ML-r2SCAN with hybrid band edges predicts that ZrTiO4 in contact with Si (remark: a learned potential made the glass; this method failed a lab check) has an electron barrier of 0.42 eV.
ML-r2SCAN+rVV10 with HSE06 band edges gives Mo2C(101) (Pbcn) on YPO4(110) (I4_1/amd) (remark: this method failed a lab check) an electron barrier of 2.84 eV.